# Surrogate-model predictions

Within ML-r2SCAN, ordered Sr0.5Ca1.5NpTa3O12 (space group P-4) is found to have a r2SCAN gap without the coupling of 1.12 eV.